Output of a DFT surrogate for possibly hypothetical materials (not first-principles results).

| crystal | functional | remark | static relative permittivity |
|---|---|---|---|
| amorphous Ti45N30Te25 oxide | ML-r2SCAN meta-GGA | a learned potential made the glass | 21.4 |
| melt-quenched amorphous Ga₀.₂₉Ge₀.₄₂Sb₀.₂₉ | ML-r2SCAN meta-GGA | a learned potential made the glass | 23.7 |
| melt-quenched amorphous W₀.₈₂Ca₀.₁₈O₂.₆₄ | ML-r2SCAN meta-GGA | a learned potential made the glass | 10.1 |
| melt-quenched amorphous ZrOxNy (O:N = 94:6) | ML-r2SCAN meta-GGA | a learned potential made the glass | 25.0 |